Estimates for ideal, clean interfaces

formula, functional, separation work [J/m^2]
MoB₂(101̄4) with a TbHg(111) overlayer, ML-estimated r2SCAN+rVV10, 2.8